Surrogate-model predictions

{"formula": "HfZrO4", "sg": "Pc", "case": "V_Hf vacancy beside Y on the Hf site, an ordered alloy", "xc": "ML-estimated HSE06", "binding energy of the -5 complex [eV]": -0.45}
{"formula": "bixbyite In2O3", "case": "complex of Nb on the In sublattice and the O monovacancy at nearest-neighbour separation", "xc": "ML-estimated HSE06", "Fermi-level-dependent binding energy at the host's own trapped hole's level [eV]": -1.28}
{"formula": "monoclinic HfO2", "sg": "P21/c", "case": "nearest-neighbor pair of a nickel interstitial and silver in place of one hafnium atom", "xc": "ML-predicted HSE06", "remark": "shallow levels aren't counted", "ε(+1/0) referenced to the valence band edge [eV]": 1.18}
{"formula": "3C-SiC", "case": "interstitial Cl as a nearest neighbour of substitutional Zr on the C site", "xc": "estimated HSE06", "complex binding energy for total charge +2 [eV]": 0.69}
{"formula": "CaF2", "sg": "Fm-3m", "case": "Be interstitial, q = +2, fluorite-type", "xc": "ML-estimated r2SCAN", "migration energy [eV]": 0.97}
{"formula": "wurtzite GaN", "case": "S on N's site next to a vacancy of Ga", "xc": "ML-HSE06", "remark": "shallow levels aren't counted", "position of the -1/-2 level above the VBM [eV]": 1.89}
{"formula": "wurtzite BeO", "case": "vacancy on the beryllium site beside a silicon atom occupying a beryllium site", "xc": "ML-HSE06", "remark": "shallow levels aren't counted", "0/-2 charge-state transition energy above the VBM [eV]": 7.52}
{"formula": "diamond cubic Si", "sg": "Fd-3m", "case": "nearest-neighbour pair of an extra Si atom between lattice sites and a single Pd atom replacing Si", "xc": "estimated HSE06", "remark": "shallow levels aren't counted", "+1/0 thermodynamic level (from VBM) [eV]": 0.49}
{"formula": "hexagonal La2O3", "case": "Re_int carrying total charge +3", "xc": "ML-r2SCAN", "migration barrier [eV]": 1.87}
{"formula": "2H-MoS2", "sg": "P63/mmc", "case": "Cl on S's site next to interstitial Be", "xc": "surrogate HSE06", "binding energy at E_F = mid-gap [eV]": 0.03}
{"formula": "α-quartz SiO2", "case": "interstitial O in the first coordination shell of a single Ag atom replacing Si", "xc": "estimated HSE06", "remark": "shallow levels aren't counted", "thermodynamic +1/0 level above the valence band [eV]": 1.26}
{"formula": "bulk hexagonal BN", "case": "complex of a C_B substitution and a Mg atom occupying a B site", "xc": "ML-HSE06", "binding energy for C_B(+1) + Mg_B(0) → C_B–Mg_B(+1) [eV]": 1.13}
{"formula": "In0.5Ga0.5As, with In and Ga in alternate (001) planes (the real alloy is mostly random)", "case": "interstitial Al atom with charge +1", "xc": "ML-predicted r2SCAN", "kinetic barrier to long-range diffusion [eV]": 0.95}
{"formula": "AlN", "sg": "P63mc", "case": "interstitial I atom carrying total charge +1, wurtzite", "xc": "ML-r2SCAN", "migration barrier [eV]": 1.56}
{"formula": "diamond", "case": "interstitial Al atoms with charge 0", "xc": "surrogate r2SCAN", "hopping barrier for long-range diffusion [eV]": 1.26}
{"formula": "zinc-blende GaP", "case": "hafnium in place of one gallium atom paired with a lithium interstitial", "xc": "ML-HSE06", "binding energy with pair and constituents neutral [eV]": -0.05}
{"formula": "rutile GeO2", "case": "Ti_Ge-F_i pair", "xc": "ML-HSE06", "remark": "shallow levels aren't counted", "transition level for 0/-1 relative to the VBM [eV]": 1.09}
{"formula": "β-Si3N4", "case": "niobium in place of one silicon atom beside substitutional arsenic on the silicon sublattice", "xc": "ML-HSE06", "remark": "shallow levels aren't counted", "position of the 0/-1 level above the VBM [eV]": 3.7}
{"formula": "baddeleyite (ZrO2)", "case": "Ca_Zr-Cu_i pair", "xc": "surrogate HSE06", "remark": "shallow levels aren't counted", "transition level above valence band (0/-1) [eV]": 2.88}
{"formula": "rhombohedral LaAlO3", "case": "nearest-neighbor pair of magnesium on the aluminum site and lutetium in place of one aluminum atom", "xc": "ML-predicted HSE06", "reaction energy gain for Lu_Al(0) + Mg_Al(-1) → Lu_Al–Mg_Al(-1) [eV]": 0.05}
{"formula": "rock-salt MgO", "case": "H interstitial directly beside one Cr atom in an interstitial position", "xc": "ML-HSE06", "remark": "shallow levels aren't counted", "E(+3/+2) − E_VBM [eV]": 2.63}
{"formula": "zinc-blende GaAs", "sg": "F-43m", "case": "nearest-neighbor pair of substitutional tungsten on the gallium sublattice and substitutional hafnium on the gallium sublattice", "xc": "ML-predicted HSE06", "binding energy when E_F lies at mid-gap [eV]": -0.09}
{"formula": "InGaZnO4", "sg": "P2/m", "case": "single Al atom replacing Zn directly beside one Fe atom in place of a host Ga atom, an ordered alloy", "xc": "ML-estimated HSE06", "binding energy (positive if they attract) (Al_Zn(+1) + Fe_Ga(-1) → Al_Zn–Fe_Ga(0)) [eV]": 0.49}
{"formula": "beta-Ga2O3", "sg": "C2/m", "case": "1NN complex of one Ti atom in place of a host Ga atom with an extra Cu atom between lattice sites", "xc": "ML-HSE06", "E_B (neutral) [eV]": 0.16}
{"formula": "zinc-blende InP", "sg": "F-43m", "case": "Na at a site normally held by In as a nearest neighbour of Sr substituting for In", "xc": "surrogate HSE06", "energy released by the reaction Na_In(-2) + Sr_In(-1) → Na_In–Sr_In(-3) [eV]": -0.55}
{"formula": "θ-Al2O3", "sg": "C2/m", "case": "single F atom replacing O and Ta at a site normally held by Al side by side", "xc": "ML-estimated HSE06", "remark": "shallow levels aren't counted", "transition level for -2/-3 relative to the VBM [eV]": 6.54}
{"formula": "antiferrodistortive SrTiO3", "case": "Cd_Ti-Nb_Ti complex", "xc": "surrogate HSE06", "binding energy in the neutral charge state [eV]": 2.59}
{"formula": "tungstenite (WS2)", "sg": "P63/mmc", "case": "O on S's site next to Y on W's site", "xc": "estimated HSE06", "binding energy of the pair in charge state -1 [eV]": 0.86}
{"formula": "litharge-type SnO", "case": "Hf on Sn's site next to Na on Sn's site", "xc": "ML-HSE06", "binding energy at E_F = mid-gap [eV]": 0.02}
{"formula": "SiGe, ordered as zinc blende (the real alloy is random)", "case": "Ge vacancy beside Mn on the Si site", "xc": "ML-estimated HSE06", "complex binding energy for total charge -2 [eV]": 1.68}